Output of a DFT surrogate (not simulated directly)

Calculations on Al0.3125Ga0.6875As/In0.125Al0.0625Ga0.8125Sb on GaSb(001) with ML-HSE06 + SOC (remark: this method failed a lab check) yield an electron barrier from the first layer into the second of 0.50 eV.
Calculations on ordered Rb0.5Na0.5ReO4 (space group C2/m, no. 12) with ML-r2SCAN meta-GGA yield a mean electron mass of 5.6 m_e.
Calculations on Sn2PdW3Se12 (space group P4/m, no. 83) with ML-r2SCAN+rVV10 yield a hole mass of 1.45 m_e.
Calculations on BL CrTe3 with ML-r2SCAN+rVV10 (remark: this method failed a lab check) yield a work of separation of 0.417 J/m².
Calculations on tetragonal Rb2HgO2(001)/tetragonal MgGeAs2(110) with ML-r2SCAN+rVV10 (remark: this method failed a lab check) yield a work of separation of 0.20 J/m².
With ML-r2SCAN meta-GGA, we obtain for Ta4Zn6NiIr10 (space group Cmme, no. 67) a shear modulus of 106 GPa.
With ML-r2SCAN+rVV10, we obtain for Cs2NiSe2 (space group Immm) a hole mass of 1.97 m_e.
With an ML model of the study of a defect (r2SCAN, against HSE06's band edges), we obtain for a manganese substitutional on yttrium in cubic Sc₃YO₆ (space group Ia3̄) (remark: further charges may be stable) a defect's formation energy in mid-gap, under the growth that favours it of 0.34 eV.
Calculations on BaxSr1−xHfO3 (x = 0.5)/YxBi1−xGaO3 (x = 0.5) on PbZr0.75Sn0.25O3(001) with an ML model of a dielectric-dependent hybrid + SOC (remark: this method failed a lab check) yield an electron barrier from the first layer into the second of -0.86 eV.
With ML-r2SCAN meta-GGA, we obtain for amorphous Al0.79Ca0.12Si0.09OxNy (N/(N+O) = 0.58) (remark: a learned potential made the glass) a static dielectric constant of 10.2.
Calculations on the (11-1) surface of Sr2GaO3Cl (space group C2/m) with ML-r2SCAN meta-GGA yield a surface energy of 0.71 J/m2.
Calculations on interstitial Ca (Ca_{i}) in CaAs2Se4 (space group C2/c, no. 15) (optimal growth conditions for forming the defect) with ML-r2SCAN+rVV10 with HSE06 band edges (remark: further charges may be stable) yield a formation energy with Fermi level in mid gap of 2.14 eV.
Calculations on Rb3Ni2Se4 (space group C2, no. 5) with ML-r2SCAN meta-GGA yield a bulk modulus of 20.6 GPa.
With an ML model of the study of a defect (r2SCAN, against HSE06's band edges), we obtain for B at an interstitial site (B_{i}) in In2(SnN2)3 (space group R-3c, no. 167) (remark: further charges may be stable) a defect's formation energy in mid-gap, under the growth that favours it of -0.09 eV.
Calculations on strontium in titanium at 600 K with ML-r2SCAN meta-GGA yield a free energy of segregation to grain boundaries of -0.49 eV.
Calculations on a cubic BaF2(111)/hexagonal Li3P(10-10) stack, lattice match 4 with ML-r2SCAN+rVV10 with HSE06 band edges yield a valence offset (film less substrate) of -5.71 eV.
With ML-r2SCAN meta-GGA, we obtain for a dilute Ga solute in Mn (space group I-43m) a heat of solution from its element of -0.76 eV.
Calculations on chalcopyrite GaAs0.5Sb0.5 (T = 300 K) with ML-r2SCAN meta-GGA yield an isotopically pure lattice thermal conductivity of 21.4 W/(m K).
With ML-r2SCAN meta-GGA, we obtain for amorphous Ta0.97Si0.03O2.485 (remark: a learned potential made the glass) a static dielectric constant of 18.4.
With ML-r2SCAN meta-GGA, we obtain for Cu2GaPo (space group I4/mmm, no. 139) an energy of formation of 0.13 eV/atom.
With ML-HSE06 hybrid DFT, we obtain for In15CoSbP9S10 (space group P2_1, no. 4) an electronic permittivity of 7.66.
With ML-r2SCAN+rVV10, we obtain for the (031) surface of TaV3C2 (space group Imma) a surface energy of 3.22 J/m2.
Calculations on the (20-1) surface of PbMgV2O8 (space group C2/m) (from the bulk band edges) with ML-r2SCAN meta-GGA yield an ionization energy of 8.75 eV.
Calculations on a (0001) slab of AgCu (space group R-3m, no. 166) with ML-r2SCAN meta-GGA yield a work function of 4.31 eV.